Approximate values from a learned model for materials that may not exist.

According to ML-HSE06, Ru₃Mg₂Ba₆SbO₁₈ (space group #156) has an estimated energy gap of 2.27 eV.
At the ML-HSE06 level, C₂H₂FN₃ (space group #61) shows an estimated energy gap of 6.25 eV.
According to ML-HSE06, Bi₃RbO₄Br₂ (space group #38) has an estimated energy gap of 3.32 eV.
At the ML-HSEsol level, Ag8Al7SbTe8S8 (space group P1) shows an estimated energy gap of 1.76 eV.
At the ML-HSE06 level, La₂GeP₂O₂ (space group #115) shows an estimated energy gap of 0.50 eV.
According to ML-HSE06, Ti2CdHgO6 (space group Pbca) has an estimated energy gap of 3.44 eV.
At the ML-HSE06 level, PaCs₂F₇ (space group #15) shows an estimated energy gap of 6.30 eV.
According to ML-HSE06, V₄Ge₄O₁₃ (space group #2) has an estimated energy gap of 1.99 eV.
According to ML-HSE06, Zn₂BiSb₂Mo₂AsO₁₇ (space group #62) has an estimated energy gap of 3.90 eV.
According to ML-HSE06+D3, CBi₂ (space group #10) has an estimated energy gap of 0.00 eV.
According to ML-HSE06, HfNa₄Se₄ (space group #137) has an estimated energy gap of 3.69 eV.
At the ML-HSE06 level, SmAgS2 (space group I41md) (remark: 4f levels left out) shows an estimated energy gap of 1.71 eV.
At the ML-HSE06 level, Fe₇Zn₂MnYO₁₆ (space group #141) shows an estimated energy gap of 2.45 eV.
At the ML-HSE06 level, Cd2YNbO6 (space group C2/m) shows an estimated energy gap of 3.97 eV.
According to ML-HSE06, kesterite-type ZnAg₂GeSe₄ has an estimated energy gap of 1.32 eV.
At the ML-HSE06 level, Np₃Br₂NO₁₅ (space group #4) shows an estimated energy gap of 3.36 eV.